The following values are all machine-learning estimates of the named functional's results, rather than calculations or measurements. Some random noise has been added.

We consider the first-neighbour pair formed by substitutional C on the Sb site and one Zr atom in place of a host Ga atom in zinc-blende GaSb, for which the ML-HSE06 complex binding energy (sum of the two neutral formation energies minus that of the neutral pair) is 1.4 eV.
Modelling Si (Fd-3m) containing a single Ti atom replacing Si and Na at an interstitial site as nearest neighbours (remark: all defects neutral) with ML-HSE06, one finds that the defect-defect binding energy is 1.0 eV.
For reference, the ML-HSE06 interstitial binding energy (relative to the existing neutral cluster and a distant neutral interstitial, positive if bound) for interstitial Pd trapped by a dopant-vacancy complex of composition In3V in silicon is about 2.1 eV.
Within the ML-r2SCAN approximation, the relaxed film-substrate work of separation for the Ni(111)/HfSiO4(100) (zircon structure) boundary decorated with a sheet density of 7.7e14 N atoms per cm² (remark: not checked against measurements) takes the value 0.61 J/m².
With exchange and correlation described by ML-r2SCAN+rVV10, the separation energy per unit area (after relaxation, impurity kept on the side that minimizes the energy) for MgO(110) (rock salt structure) coated with TiN(001), with Si at 6.7 atoms per nm² at the boundary (remark: this method failed a lab check: a work of adhesion's change between two substrates) is 1.3 J/m2.
According to ML-r2SCAN, the impurity-modified work of separation for a layer of Pb(001) on a substrate of Ta-ended aluminium diboride-type TaB2(0001) with B at a dose of 2.0e14 cm^-2 sandwiched between them (remark: not checked against measurements) equals 1.9 J/m².
The entry for an interstitial Zn atom added to the NV cluster in Ge (Fd-3m) (remark: all defects neutral) records the ML-HSE06 binding energy of the added interstitial as about 4.0 eV.
The ML-HSE06 value of the pair stabilization energy (energy saved by combining two neutral defects into a neutral complex) for Se substituting for Si adjacent to a single Fe atom replacing Si in SiGe (F-43m) is about 1.4 eV.
ML-HSE06 | a complex of Ga occupying one Si site and Ni at a site normally held by Si at nearest-neighbour separation in silicon | binding energy (drop in energy from two distant neutral defects to one neutral pair) | 0.1 eV
With ML-r2SCAN, the segregation energy (energy change on moving the dopant from inside the semiconductor to its most stable interface site) for Al on a host lattice site at the junction of Nb3Sn (relaxed from COD 1523423) and Si(001) (remark: an idealized interface) is -1.2 eV.
The value we adopt for the ML-r2SCAN interfacial segregation energy of Hf at an interstitial site at the junction of amorphous Mg0.8Al0.2O1.1 and Si(001) (remark: an idealized interface; a learned potential made the glass) is -0.27 eV.
Within ML-r2SCAN+rVV10, the work of adhesion (energy per area to part the interface into relaxed surfaces, leaving the impurity where the energy is lower) for Pb(111) on V-ended V2AlC(0001) (211 MAX structure) with 9.6 H atoms per square nanometre between them (remark: this method has passed no lab check, and failed one on pairs that react) comes to 1.13 J/m².
Here the relaxed work of separation (cost per unit area of detaching the film, with the impurity on the more favourable face) for the Ta(110)/rock salt-type MgO(110) interface after the addition of S at a coverage of 0.82 ML (remark: this method failed a lab check: a work of adhesion's change between two substrates) is given by ML-r2SCAN+rVV10 as 1.01 J/m².
ML-HSE06 | Si (Fd-3m) containing an interstitial Ta atom attached to a dopant-vacancy complex of composition Al4V (remark: all defects neutral) | stepwise interstitial binding energy | 1.7 eV
The ML-HSE06 value of the pairing energy (isolated neutral defects minus neutral pair, positive if bound) for the Ru_W substitutional defect and one Bi atom in place of a host Se atom in adjacent positions in the WSe2 (P63/mmc) lattice is 0.80 eV.
